Machine-learning estimates for real and hypothetical materials

compound, space group, theory, remark, result
Ta2Sb3W2Se3, Cmc21, ML-DFT-r2SCAN, -, energy of formation -0.34 eV/atom
Ba3Sn4Bi, I4/mcm, ML-DFT-r2SCAN, -, energy of formation -0.76 eV/atom
Ba0.5Pb0.5TiO3/NaSbO3 on SrTiO3(001), -, an ML model of a dielectric-dependent hybrid + SOC, this method failed a lab check, hole barrier from the first layer into the second 1.85 eV
PbAl₅ intermetallic, No. 139, ML-DFT-r2SCAN, -, energy of formation 0.15 eV/atom